# Neural-network predictions for materials that may not exist (not first-principles results)

Q: What does ML-HSE06 + spin-orbit coupling give for the interface of In$_{0.5}$Ga$_{0.5}$As with GaAs$_{0.6875}$Sb$_{0.3125}$ on InAs(110) (remark: this method failed a lab check)?
A: The electron barrier from the first layer into the second is 0.18 eV.

Task: estimate the ML-HSE06 + spin-orbit coupling result for the interface of Al$_{0.75}$Ga$_{0.25}$As$_{0.4375}$P$_{0.5625}$ with In$_{0.375}$Al$_{0.625}$P on GaP(001) (remark: this method failed a lab check).
Answer: electron barrier from the first layer into the second -0.06 eV

Task: estimate the ML-HSE06 + spin-orbit coupling result for the interface of In$_{0.625}$Al$_{0.375}$As$_{0.4375}$P$_{0.5625}$ with Al$_{0.625}$Ga$_{0.375}$Sb on AlSb(110) (remark: this method failed a lab check).
Answer: electron barrier from the first layer into the second 1.00 eV

Q: What does ML-HSE06 + spin-orbit coupling give for the interface of Pt with Zn$_{0.5}$Mg$_{0.5}$S$_{0.875}$Te$_{0.125}$ on GaAs(001) (remark: this method failed a lab check)?
A: The electron barrier from the first layer into the second is 0.67 eV.

Task: estimate the ML-HSE06 + spin-orbit coupling result for the interface of In$_{0.5625}$Al$_{0.4375}$As$_{0.8125}$Sb$_{0.1875}$ with In$_{0.75}$Al$_{0.25}$As on In$_{0.25}$Al$_{0.75}$Sb(001) (remark: this method failed a lab check).
Answer: electron barrier from the first layer into the second -0.22 eV

Q: What does ML-HSE06 + spin-orbit coupling give for the interface of CdS$_{0.25}$Se$_{0.375}$Te$_{0.375}$ with MgTe on CdSe$_{0.75}$Te$_{0.25}$(001) (remark: this method failed a lab check)?
A: The electron barrier from the first layer into the second is 1.55 eV.

Q: What does ML-HSE06 + spin-orbit coupling give for the interface of In$_{0.875}$Ga$_{0.125}$As with GaP$_{0.125}$Sb$_{0.875}$ on InAs(001) (remark: this method failed a lab check)?
A: The electron barrier from the first layer into the second is 0.79 eV.

Task: estimate the ML-HSE06 + spin-orbit coupling result for the interface of InAs$_{0.0625}$P$_{0.9375}$ with Zn$_{0.5}$Mg$_{0.5}$Se$_{0.5}$Te$_{0.5}$ on In$_{0.75}$Al$_{0.25}$As(001) (remark: this method failed a lab check).
Answer: electron barrier from the first layer into the second 0.87 eV

Task: estimate the ML-HSE06 + spin-orbit coupling result for the interface of In$_{0.25}$Al$_{0.75}$Sb with In$_{0.75}$Al$_{0.1875}$Ga$_{0.0625}$As$_{0.75}$Sb$_{0.25}$ on In$_{0.3125}$Al$_{0.6875}$Sb(001) (remark: this method failed a lab check).
Answer: electron barrier from the first layer into the second -1.26 eV

Q: What does ML-HSE06 + spin-orbit coupling give for the interface of AlAs$_{0.5625}$P$_{0.4375}$ with In$_{0.5625}$Al$_{0.4375}$P on In$_{0.25}$Al$_{0.75}$As(001) (remark: this method failed a lab check)?
A: The electron barrier from the first layer into the second is 0.29 eV.

Task: estimate the ML-HSE06 + spin-orbit coupling result for the interface of In$_{0.5625}$Al$_{0.4375}$As$_{0.9375}$P$_{0.0625}$ with AlAs$_{0.25}$Sb$_{0.75}$ on In$_{0.625}$Ga$_{0.375}$Sb(001) (remark: this method failed a lab check).
Answer: electron barrier from the first layer into the second 0.70 eV

Q: What does ML-HSE06 + spin-orbit coupling give for the interface of In$_{0.1875}$Al$_{0.0625}$Ga$_{0.75}$As with ZnS$_{0.5}$Se$_{0.5}$ on GaAs(001) (remark: this method failed a lab check)?
A: The electron barrier from the first layer into the second is 0.30 eV.